Rough figures, taken from calculations and perturbed at random

{"compound": "β-Si3N4", "system": "P_Si-O_i complex", "method": "approximate HSE06", "transition level for +1/0 relative to the VBM [eV]": 1.33}